ML estimates for possibly hypothetical materials (not first-principles results).

crystal & space group & theory & reflectance (633 nm) [%] \\
\hline
Ru$_2$Tm & Fd-3m, No. 227 & ML-r2SCAN & 71.8 \\
Co8FeGe3 & P4/mmm & ML-r2SCAN & 56.9 \\
CaMoP$_2$Ru & I-4m2, No. 119 & ML-r2SCAN & 44.4 \\
Ni$_2$SnU$_2$ & P4/mbm, No. 127 & ML-r2SCAN & 55.8 \\
Ga$_2$MgRhSc$_4$ & R-3m, No. 166 & ML-r2SCAN & 51.7 \\
Ir$_9$Si$_5$ & P-3m1, No. 164 & ML-r2SCAN & 49.8 \\
Al$_6$AuCuIrRu & Cmmm, No. 65 & ML-r2SCAN & 49.8 \\
CaRu2Pt10 & Cmcm & ML-r2SCAN & 70.7 \\
CuZn$_3$ & Pmmn, No. 59 & ML-r2SCAN & 48.5 \\
Ag$_4$GaHg$_2$ & C2/m, No. 12 & ML-r2SCAN & 72.6 \\
NdPd6Au5 & Immm & ML-r2SCAN & 56.1 \\
AgAl$_2$Ge & C2/c, No. 15 & ML-r2SCAN & 69.4 \\